Machine-learning estimates, not calculations

Q: What does ML-estimated r2SCAN+rVV10 give for hexagonal Hf (101̄0) on top of orthorhombic BaBr₂ (101) (remark: this method failed a lab check: work of separation)?
A: The interfacial work of separation is 1.03 J m-2.